compound & space group & case & method & energy of formation [eV] \\
\hline
SiB$_{2}$S$_{3}$ & #204 & point defect V$_{S}^{×}$, S-rich & ML-r²SCANh & 3.43 \\